ML-r2SCAN+rVV10 predicts that amorphous Si33Ge24In23P20 oxide (remark: a learned potential made the glass) has a density of 3.60 g/cm³.
ML-r2SCAN predicts that the (100) facet of monoclinic BaCa3HfB2N6 (P21) (from the bulk band edges) has an ionization energy of 2.79 eV.
ML-r2SCAN+rVV10 with HSE06 band edges gives P63/mmc Ti(0001) on R-3m Ba2NF(10-14) (remark: this method failed a lab check) an electron barrier of 0.07 eV.
ML-r2SCAN+rVV10 predicts that a-Nb–Te–Se (24 at.% Nb, 44 at.% Te and 32 at.% Se) (remark: a learned potential made the glass) has a density of 5.26 g/cm³.
ML-r2SCAN+rVV10 gives trigonal WNbTeSeS2 (P312) a bulk modulus of 46.8 GPa.
ML-r2SCAN gives orthorhombic CdMg2S3 (Fdd2) a hole mass of 1.66 m_e.
ML-r2SCAN gives BP (001) covered by Pd2Ga an interface energy of 1.14 J/m².
ML-r2SCAN predicts that the (10-1) facet of triclinic KAg2SbS3 (P-1) has an ionization energy of 4.72 eV.
ML-r2SCAN+D4 predicts that monoclinic PrCu4S2Br6 (C2/m) has a shear modulus of 10.7 GPa.
ML-r2SCAN predicts that the (100) facet of orthorhombic Mg2ZnO3 (Imm2) (from the bulk band edges) has an ionization energy of 5.85 eV.
ML-r2SCAN on a learned potential's paths gives O migration by the vacancy mechanism in CdGa2O4 (Fd-3m) (charge: -2, path: the easiest) a migration barrier of 0.85 eV.
ML-r2SCAN+rVV10 gives a film of rhombohedral GeTe (11-20) on RbSmSe2 (10-14) (remark: this method failed a lab check) a work of separation of 0.43 J/m².
ML-r2SCAN predicts that Ca2RhTaO6 (P21/c) has a hole mass of 3.4 m_e.
ML-r2SCAN predicts that rhombohedral Rb3Y3PuO8 (R-3m) has a hole mass of 8.3 m_e.
ML-r2SCAN predicts that amorphous Ti–Ca–W alloy (71 at.% Ti, 22 at.% Ca and 7 at.% W) (remark: a learned potential made the glass; the modulus is about 15% above a fully relaxed glass's) has a Young's modulus of 51.8 GPa.
ML-r2SCAN+rVV10 gives single-layer MoSSe (Se side down) contacted by NiTe2 a unrelaxed work of separation of 0.30 J/m².
ML-r2SCAN+rVV10 gives single-layer HfSe2 contacted by In (001) a unrelaxed work of separation of 0.43 J/m².
ML-r2SCAN gives the (121) facet of monoclinic PtSnP (P21/c) an adsorption energy of O by r2SCAN of 0.10 eV.
ML-r2SCAN with HSE06's shift predicts that a-Si–Te–S (29 at.% Si, 66 at.% Te and 5 at.% S) (remark: a learned potential made the glass; this method failed a lab check) has a predicted Tauc gap of 1.00 eV.
ML-r2SCAN predicts that Ni5Ir2Zn5 (C2/m) has a formation energy of -0.15 eV per atom.
ML-r2SCAN gives ZnO (000-1) covered by Nb3Ga an interface energy of -1.52 J/m².
an ML model of a learned potential predicts that a-Si-Mg-Sc-O-N (cation ratio Si:Mg:Sc = 59:29:12, N/(N+O) = 0.17) has a density of 2.76 g/cm³.
ML-r2SCAN predicts that the (110) facet of tetragonal Li3Pd4Bi (I4/mmm) has a work function of 3.75 eV.
ML-r2SCAN with hybrid band edges gives a-Zr0.6Dy0.4O1.54N0.17 on top of InGaAs2 (remark: a learned potential made the glass; this method failed a lab check; 4f levels left out) an electron barrier of 2.34 eV.
ML-r2SCAN gives tetragonal Co2Be2Si (I4/mmm) a formation energy of -0.26 eV per atom.
ML-r2SCAN+rVV10 gives C9H11IN2O3 (P-1) a hole mass of 6.9 m_e.
ML-optB86b-vdW gives NaTi9S16 (P3221) a formation energy of -1.49 eV per atom.
ML-r2SCAN+rVV10 with HSE06 band edges predicts that TiN(001) on SnO2(110) (rutile structure) has an electron barrier of -0.60 eV.
ML-r2SCAN predicts that monoclinic SrScCu5ReClO8 (C2/m) has an electron effective mass of 2.34 electron masses.
ML-r2SCAN gives crystalline Ta3ZrN4 on a-SiO2 (remark: a learned potential made the glass) a unrelaxed work of separation of 0.56 J/m².
ML-r2SCAN gives Mn as a dilute alloying solute in bcc vanadium a heat of solution from its element of -0.34 eV.
ML-r2SCAN predicts that the (112) facet of tetragonal FePd6 (I4/mmm) has a surface energy of 1.75 J/m².